Q: What does ML-r²SCAN+U, with HSE06's ε∞ give for TiSi₂Ni₇GeO₁₅ (space group P4₂/m)?
A: The static dielectric constant is 10.4.

Task: estimate the ML-HSE06 result for YAgC₂O₆ (space group C2/c).
Answer: electronic permittivity 2.95

Task: estimate the ML-r2SCAN result for a neutral vacant N site (VN) in RhBa₆N₂ (space group C2/m) (N-rich).
Answer: formation energy 1.42 eV

Task: estimate the ML-r²SCAN+rVV10 result for Cu2HgGeTe2Se2 (space group Fmm2) (remark: without LO-TO splitting).
Answer: highest zone-center phonon frequency 245 cm-1